Output of a DFT surrogate for known or invented materials (not simulated directly):

Calculations on PdH on AlN(000-1) with ML-r²SCAN yield an interfacial energy γ of 0.92 J m-2.